Machine-learning estimates.

compound  space group  system  functional  remark  result
Ca0.5Pb0.5GeO3/NaNbO3 on NaSbO3(001)  -  -  an ML model of a dielectric-dependent hybrid + SOC  this method failed a lab check  electron barrier from the first layer into the second 0.6 eV
BiOBr monolayer contacted by RuAl (110)  -  -  ML-r2SCAN+rVV10  -  unrelaxed work of separation 0.5 J/m²
La3Lu3Hf4Ti2S21  R-3m  -  ML-r2SCAN+rVV10  -  mean electron mass 1.4 electron masses
MgTa2O6 (2-1-11) surface  P-31m  -  ML-DFT-r2SCAN  -  adsorption energy of H2O by r2SCAN -1.1 eV
amorphous Al0.9Zr0.1O1.13N0.28 on Si  -  -  ML-r2SCAN with hybrid band edges  a learned potential made the glass; this method failed a lab check  electron barrier 1.3 eV
GaSb/In0.5625Ga0.4375As0.5625Sb0.4375 heterojunction, (110) orientation, at the in-plane lattice constant of InAs  -  -  ML-HSE06 + SOC  this method failed a lab check  hole barrier from the first layer into the second 0.3 eV
non-crystalline tin indium gallium oxide (In/(Sn+In+Ga) = 0.1, Ga/(Sn+In+Ga) = 0.1)  -  -  ML-r2SCAN+rVV10  a learned potential made the glass  Young's modulus 128 GPa
Im-3m Na (111) on Pnma ZrPtGe (001)  -  -  ML-r2SCAN+rVV10  this method failed a lab check  work of separation 1.5 J/m²
Y3ZnCu3Ge2  P-62m  -  ML-DFT-r2SCAN  -  bulk modulus 93 GPa
Pnma SrZrO3 (001) on a F-43m InP (100) substrate, fit 2  -  -  ML-r2SCAN+rVV10 with HSE06 band edges  -  valence offset (film less substrate) -2.8 eV
La in Ni at 850 K  -  -  ML-DFT-r2SCAN  -  free energy of segregation to grain boundaries -2.2 eV
non-crystalline Te0.54Pb0.46O1.54  -  -  ML-r2SCAN+rVV10  a learned potential made the glass  density 6.8 g/cm³
PdMn3P8  R-3  -  ML-DFT-r2SCAN  -  energy of formation -0.4 eV per atom
K6MoP4  P63mc  -  ML-DFT-HSE06  -  estimated band gap 1.4 eV
VPtGe  Cmcm  (010) surface  ML-DFT-PBEsol  -  surface energy 1.4 J/m²
F-43m CdS (110) on an I4/mmm Rb2HgO2 (001) substrate  -  -  ML-r2SCAN+rVV10 with HSE06 band edges  -  valence offset (film less substrate) -1.8 eV
RaSrBe4Se6  Immm  -  ML-DFT-r2SCAN  -  bulk modulus 50 GPa
TaPd2/Ge (110) metal-semiconductor junction  -  -  ML-DFT-r2SCAN  -  interface energy 0.4 J/m²
Cu2NiAg6O12  Pca21  -  ML-DFT-HSE06  -  estimated band gap 0.6 eV
PdCu3In2Bi6  P-3m1  -  ML-r2SCAN+rVV10  -  bulk modulus 64 GPa
Fm-3m NaCl (100) on a R-3c Ga2O3 (0001) substrate  -  -  ML-r2SCAN+rVV10 with HSE06 band edges  -  valence offset (film less substrate) -0.5 eV
Si/SiGe (Ge fraction 0.84375) heterojunction, (001) orientation, at the in-plane lattice constant of GaAs  -  -  ML-HSE06 + SOC  this method failed a lab check  hole barrier from the first layer into the second -0.5 eV
P63/mmc Hf(0001) on P42/mnm CrO2(100)  -  -  ML-r2SCAN+rVV10  this method failed a lab check  work of separation 5.8 J/m²
MgMoN2  P21/m  -  ML-DFT-r2SCAN  -  estimated band gap 0.0 eV